Machine-learning estimates, not calculations

ML-r²SCAN+rVV10 predicts that ditungsten carbide (101) [Pbcn] on top of iron(110) [Im-3m] has an ideal work of separation (W_sep) of 4.4 J/m². ML-r²SCAN+rVV10 gives RbHoSe2(10-14) [R-3m] on top of In4Sn3O12(001) [P-1] an ideal work of separation (W_sep) of 1.2 J/m². ML-r²SCAN+rVV10 predicts that Ni3Sn4(001) [C2/m] on top of titanium digermanide (111) [Fddd] has an ideal work of separation (W_sep) of 1.7 J/m². ML-r²SCAN+rVV10 gives wolframite-type magnesium tungstate (010) covered by vanadium(110) (remark: this method failed a lab check: a work of adhesion's change between two substrates) a separation work of 2.4 J/m². ML-r²SCAN+rVV10 gives hafnium(10-11) [P63/mmc] on top of ruthenium(10-11) [P63/mmc] an ideal work of separation (W_sep) of 5.6 J/m². ML-r²SCAN+rVV10 gives Im-3m Ta(100) on P213 OsSi(100) (remark: this method failed a lab check: work of separation) an ideal work of separation (W_sep) of 5.5 J/m². ML-r²SCAN+rVV10 predicts that lanthanum oxychloride (001) [P4/nmm] on top of sodium yttrium sulfide (0001) [R-3m] has an ideal work of separation (W_sep) of 0.2 J/m². ML-r²SCAN+rVV10 predicts that palladium tetrafluoride (100) [Fdd2] on top of silicon(100) [Fd-3m] has an ideal work of separation (W_sep) of 4.8 J/m². ML-r²SCAN+rVV10 predicts that Cmcm ZrSi(010) on P63mc GaN(11-20) (remark: this method failed a lab check: work of separation) has an ideal work of separation (W_sep) of 2.5 J/m². ML-r²SCAN+rVV10 predicts that rhodium(111) [Fm-3m] on top of barium zinc oxysulfide (011) [Cmcm] (remark: this method failed a lab check: work of separation) has an ideal work of separation (W_sep) of 1.5 J/m². ML-r²SCAN+rVV10 predicts that TiGa3(112) [I4/mmm] on top of terbium(0001) [P63/mmc] has an ideal work of separation (W_sep) of 2.8 J/m². ML-r²SCAN+rVV10 predicts that Pm-3m SrHg(111) on R-3m Sb2Te3(0001) (remark: this method failed a lab check: work of separation) has an ideal work of separation (W_sep) of 1 J/m². ML-r²SCAN+rVV10 predicts that silver(100) [Fm-3m] on top of bismuth(0001) [R-3m] has an ideal work of separation (W_sep) of 1 J/m². ML-r²SCAN+rVV10 gives nickel(111) [Fm-3m] on top of MgAu(110) [Pm-3m] an ideal work of separation (W_sep) of 2.9 J/m². ML-r²SCAN+rVV10 predicts that molybdenum dioxide (10-1) [P21/c] on top of niobium nitride (10-10) [P-6m2] has an ideal work of separation (W_sep) of 1.6 J/m². ML-r²SCAN+rVV10 gives tungsten disilicide (001) [I4/mmm] on top of vanadium(111) [Im-3m] an ideal work of separation (W_sep) of 5 J/m².